Surrogate-model predictions for possibly hypothetical materials (not simulated directly).

ML-LDA gives Rh3Pd2Si3 (rhodium palladium silicide) (P4/mmm, no. 123) an elastic shear modulus of 81 GPa.